Estimates for ideal, clean interfaces

crystal	method	remark	work of separation [J m-2]
Fm-3m PbS(110) on P-4m2 InGaAs2(112) [zincblende (110)]	ML-estimated r2SCAN+rVV10	-	0.9
film of chalcopyrite AgInTe2(110) on rhombohedral RbLaS2(10-14)	ML-estimated r2SCAN+rVV10	-	0.5
film of fcc Au(100) on tetragonal SrS2(001)	ML-estimated r2SCAN+rVV10	this method failed a lab check: work of separation	1.4
film of AuCu3-type TmIn3(111) on fcc Pb(111)	ML-estimated r2SCAN+rVV10	-	1.2
film of cubic LuMg(111) on hexagonal SrAgP(10-10)	ML-estimated r2SCAN+rVV10	this method failed a lab check: work of separation	1.9
film of rhombohedral PtTe(0001) on cubic Nb3Pt(110)	ML-estimated r2SCAN+rVV10	-	2.3
Pm-3m NbO(100) on Pnma LaYO3(100)	ML-estimated r2SCAN+rVV10	this method failed a lab check: work of separation	1.7
film of cubic YB12(110) on orthorhombic CaBr2(110)	ML-estimated r2SCAN+rVV10	this method failed a lab check: work of separation	0.6
film of bcc W(111) on cubic AlAs(111)B	ML-estimated r2SCAN+rVV10	this method failed a lab check: work of separation	3.2
Y(0001) coating on Si2N2O(010)	ML-estimated r2SCAN+rVV10	this method failed its lab check	2.9
film of MoSi2-type TaNi2(001) on fcc Pt(111)	ML-estimated r2SCAN+rVV10	-	4.7
P63mc AlN(10-10) on Pmmm KAuO2(011)	ML-estimated r2SCAN+rVV10	-	1.5
film of pyrochlore Bi2Ru2O7(111) on tetragonal Co2B(110)	ML-estimated r2SCAN+rVV10	-	2.9
film of trigonal Sb2Te(0001) on cubic SrTl(111)	ML-estimated r2SCAN+rVV10	-	1
I41/a CaWO4(001) on F-43m BeSe(100)	ML-estimated r2SCAN+rVV10	-	1.1
film of rhombohedral SrCN2(01-12) on tetragonal SnO2(100)	ML-estimated r2SCAN+rVV10	-	0.8
Im-3m Fe(110) on F-43m InP(111)A	ML-estimated r2SCAN+rVV10	this method failed a lab check: work of separation	2.7
film of orthorhombic Ca2Sn(001) on M'-GdTaO4(001)	ML-estimated r2SCAN+rVV10	-	1
film of tetragonal SnO2(100) on orthorhombic Ca3SiO(001)	ML-estimated r2SCAN+rVV10	-	2.2
film of tetragonal NbP(001) on orthorhombic TlF3(010)	ML-estimated r2SCAN+rVV10	this method failed a lab check: work of separation	6.4
film of monoclinic Pt5Se4(001) on tetragonal WSi2(101)	ML-estimated r2SCAN+rVV10	-	1.7
Ir(111) on BaWO4(001) (scheelite structure)	ML-estimated r2SCAN+rVV10	this method failed a lab check: a work of adhesion's change between two substrates	0.8
film of orthorhombic Nb2C(201) on hexagonal NbSe2(0001)	ML-estimated r2SCAN+rVV10	-	2.1
P63/mcm Nb5N6(10-10) on Fd-3m LaRh2(100)	ML-estimated r2SCAN+rVV10	-	3.6